Estimates for ideal, clean interfaces

| formula | theory | ideal work of separation [J m-2] |
|---|---|---|
| Au(111) deposited on Nb4O5(100) | estimated r2SCAN+rVV10 | 3 |
| BaSnO3(100) deposited on DyCl3(001) | estimated r2SCAN+rVV10 | 0.3 |